Calculated results with some random noise added

baddeleyite-type HfO2, substitutional S on the O sublattice next to Zr substituting for Hf
functional: approximate HSE06
0/-1 thermodynamic level (from VBM): 5.28 eV

rutile SnO2, magnesium substituting for tin
functional: approximate HSE06
remark: the host may rearrange around Mg_Sn(+1)
transition level for +1/0 relative to the VBM: 0.22 eV

wurtzite GaN, Ca on Ga's site next to Mn on Ga's site
functional: approximate HSE06
thermodynamic charge transition level (0/-1) from the valence band: 0.79 eV

HfZrO4 [Pc], 1NN complex of one Ga atom in place of a host Hf atom with the Mg-on-Hf substitution, an ordered alloy
functional: approximate HSE06
remark: the host may rearrange around Ga_Hf–Mg_Hf(+2); the host may rearrange around Ga_Hf–Mg_Hf(+1)
thermodynamic charge transition level (+2/+1) from the valence band: -0.21 eV

bixbyite Sc2O3, nearest-neighbor pair of Si substituting for Sc and N replacing an O atom
functional: approximate HSE06
remark: N_O–Si_Sc(+6) may not be converged; the host may rearrange around N_O–Si_Sc(+6)
transition level above valence band (+6/+5): 0.61 eV

4H-SiC [P63mc], O_C-O_C complex
functional: approximate HSE06
remark: O_C–O_C(+4) may not be converged
energy of the +4/+2 transition above the valence band top: 0.19 eV

w-AlN, Zr_Al substitutional defect as a nearest neighbour of a vacancy left by a missing N atom
functional: approximate HSE06
energy of the +1/0 transition above the valence band top: 2.96 eV

beta-Ga2O3 [C2/m], V_O vacancy beside Zr in place of one Ga atom
functional: approximate HSE06
remark: at or just beyond a band edge in HSE06
thermodynamic charge transition level (0/-1) from the valence band: 4.19 eV